1. amorphous Zn90Co10 oxide: ML-r2SCAN+rVV10 (remark: a learned potential made the glass) energy of formation -1.5 eV atom⁻¹
2. NiZr2Se6 (#12): ML-r2SCAN+rVV10 bulk modulus B0 35 GPa
3. TaCu2Pt2Se4 (I4mm), (112) surface: ML-r2SCAN+rVV10 E_surf 0.6 J m⁻²
4. KTaO3/LaScO3 heterostructure on a (001) BaSn0.5Ti0.5O3 substrate: an ML model of a dielectric-dependent hybrid + spin-orbit coupling (remark: this method failed a lab check) conduction band discontinuity ΔEc (positive if higher in LaScO3) 2.5 eV
5. Zr3Sn2Se8 (C2/m): ML-r2SCAN+rVV10 modulus of elasticity in shear 17 GPa
6. NiAl (110)/GaSb (100): ML-r2SCAN+rVV10 with HSE06 band edges (remark: this method failed a lab check) φBn 0.6 eV
7. LaSbSiO6 (#188): ML-HSE06 estimated band gap Eg 5.7 eV
8. amorphous SiO2–HfO2 dielectric stack whose W–Yb–O interlayer contains 10.9×10¹⁴ cations per square centimetre (50% W and 50% Yb): ML-r2SCAN (remark: a learned potential made the glass; this method failed a lab check; the HfO2 is largely crystalline) Vth shift -0.10 V
9. Sr3In2P4 (Pnnm), Y on Sr's site, in the growth that favours it most: ML-r2SCAN+rVV10 with HSE06 band edges (remark: further charges may be stable) defect formation energy E^f for a mid-gap Fermi level 0.4 eV
10. film of Mo5Si3 (110) on La2Zr2O7 (110): ML-r2SCAN+rVV10 (remark: this method failed a lab check) work per unit area to separate the interface into two free surfaces 1.2 J m⁻²
11. Sc2GaN3 (#186): ML-r2SCAN estimated band gap Eg 1.4 eV
12. V5Ru6Ge (#10): ML-r2SCAN (remark: without LO-TO splitting) highest-frequency Γ mode without LO–TO splitting 301 cm-1
13. YGe3N3 (#5), (100) slab: ML-r2SCAN E_surf 0.9 J m⁻²
14. Al0.6875Ga0.3125As0.4375P0.5625/Al0.75Ga0.25As0.8125P0.1875 on GaAs(001): ML-HSE06 + spin-orbit coupling (remark: this method failed a lab check) valence band discontinuity ΔEv (positive if higher in Al0.6875Ga0.3125As0.4375P0.5625) -0.1 eV
15. monolayer InSe on As(0001): ML-r2SCAN+rVV10 with HSE06 band edges (remark: this method failed a lab check) φBn 0.5 eV
16. BaSr2TeO6 (#148): ML-r2SCANh high-frequency dielectric constant ε∞ 3.3
17. monolayer SnSe on a Pb (110) electrode: ML-r2SCAN+rVV10 unrelaxed work of separation W_sep 0.5 J m⁻²
18. film of BAs (111)B on LaP (100): ML-r2SCAN+rVV10 (remark: this method failed a lab check) work per unit area to separate the interface into two free surfaces 1.5 J m⁻²
19. Ge2TeSe (Pm), F on Se's site, in the growth that favours it most: ML-r2SCAN+rVV10 with HSE06 band edges (remark: further charges may be stable) defect formation energy E^f for a mid-gap Fermi level 1.3 eV
20. ScHf6N8 (#225), (100) slab: ML-r2SCAN E_vac − EF 2.4 eV
21. ZnPbSnO4 (#15): ML-r2SCAN modulus of elasticity in shear 36 GPa
22. Hf3TaN (#31), (110) slab: ML-r2SCAN E_vac − EF 3.5 eV
23. InGaAs2 (110)/NbCrN interface: ML-r2SCAN areal energy density of the interface 0.5 J m⁻²
24. glassy gallium-germanium-antimony-sulfur (18 at.% Ga, 3 at.% Ge, 10 at.% Sb and 69 at.% S): ML-HSE06 (remark: a learned potential made the glass) estimated E_gap (excl. tail states) 2.2 eV